Neither calculated nor measured, every value below is a machine-learned model's estimate of what the named method would find. Some random noise has been added.

The short answer is that the ML-r2SCAN segregation energy (dopant energy at the best interface site minus that inside the semiconductor) for Se on a host lattice site at the junction of W5Si3 and Si(111) (remark: an idealized interface) is -1.89 eV.
Entry for one Se atom in place of a host Si atom at the boundary between Si(111) and a film of La4Rh3 (remark: an idealized interface): ML-r2SCAN interfacial segregation energy = -2.4 eV.
For reference, the ML-r2SCAN interfacial dopant segregation energy for one Sc atom in an interstitial position located at the Si(111)/Zr (hcp) boundary (remark: an idealized interface) is -2.53 eV.
What does ML-r2SCAN give for the interfacial segregation energy (energy at the preferred interface site, taking the semiconductor interior as zero) of the Ti3Rh5/Si(111) interface with an interstitial Zr atom (remark: an idealized interface)? -3.0 eV.
